Values estimated by a neural network.

Compound	Theory	Interface energy [J/m^2]
α-FeSi₂/β-Ga₂O₃ (001) Schottky contact	ML-r2SCAN	0.57
Y₅Ge₃/AlGaSb₂ (110) Schottky contact	ML-r2SCAN	-0.26
VNi3 on InAlAs2(110)	ML-r2SCAN	0.92
HfIr₃/Si (110) Schottky contact	ML-r2SCAN	-0.23